Estimates, from a fitted model

Columns: ML-estimated thermal conductivity [W m⁻¹ K⁻¹]; ML-estimated mean atomic volume [Å³]; ML-estimated ΔH_f [eV/at.]
Cd0.7Hg0.3Te | 1.17 33.5 -0.40
BaNi4Sb12 | 11.7 23.7 -0.29
Cu3NbS1.3Se2.7 | 2.63 21.6 -0.62
Ca5F22Si3 | 2.52 12.74 -3.90
Ti0.4Ho0.6Br2 | 1.07 29.5 -1.84
CrSe3Tl3 | 0.381 27.6 -0.45
AgAuS2 | 1.12 20.1 -0.08
Ge3NiP4 (I-42m) | 8.3 18.67 -0.21